1. HgZnS2 (space group I-42d, #122): ML-G0W0 with spin-orbit coupling estimated band gap 1.69 eV
2. Sc2Y2Ag (space group I4/mmm): ML-r2SCAN meta-GGA plasma frequency 2.54 eV